Approximate values: calculated results with some random noise added.

What does approximate r2SCAN give for the upper bound on the 3D migration barrier of interstitial indium diffusion in ordered ferroelectric HZO (Pc, singly positive)? about 2.07 eV.
Approximate HSE06 puts the donor ionization energy (1+/0) for a magnesium–gallium defect pair (MgSi–GaSi) in 4H-silicon carbide (remark: at or just beyond a band edge in HSE06) at about 3.13 eV.
What does approximate r2SCAN give for the energy of segregation to the interface from within GaAs of boron sitting on aluminum or gallium sites where the Al0.5Ga0.5As layer meets the underlying GaAs(001) (sheet concentration of 0.78×10¹⁴ atoms/cm²)? about 0.0 eV.
Approximate HSE06 with spin–orbit coupling valence band offset of the first layer with respect to the second layer for GaP/In0.1875Al0.4375Ga0.375P on GaP(001): about 0.05 eV.
System: Al in Ag at 450 K; functional: approximate r2SCAN; GB segregation free energy: about -0.2 eV.
Density functional theory with approximate r2SCAN puts the upper bound on the 3D migration barrier for W migration by the interstitial mechanism in GeO2 (P42/mnm, rutile, charge +3, unpaired electrons: 1) at 2.70 eV.
As for P on Si's site next to a vacancy of N in β-Si3N4 (P63/m) (remark: P_Si–v_N can rearrange into a lower defect), the E_b (positive if bound) for neutral defects with approximate HSE06 comes out at 4.47 eV.
In this work, the electron barrier height shift for Se at film void site 3 (neighbors Ti ×3, Ge ×1, Si ×3) in a-Ti0.50(Si,Ge)0.50/Si0.5Ge0.5 contact stack sample #10 at the approximate r²SCAN (VASP, unrelaxed) level is 0.0 eV.
